An Al_Te center in chalcopyrite AgAlTe2 (in the growth limit that most favours this defect) was studied in ML-r²SCAN+rVV10 with HSE06 band edges (remark: further charges may be stable), where its formation energy (E_F = E_g/2) equals 3.16 eV.

Nb2Hf2Se3 (R-3m, no. 166) was studied in ML-PBEsol, where its shear modulus G equals 47.7 GPa.

a (10-12)-oriented Li8GeO6 surface (P-3, no. 147) was studied in ML-r2SCAN, where its surface energy γ equals 0.85 J m⁻².

a (010)-oriented Ru3Te5 surface (C2/c, no. 15) was studied in ML-r²SCAN+rVV10, where its surface energy γ equals 0.98 J m⁻².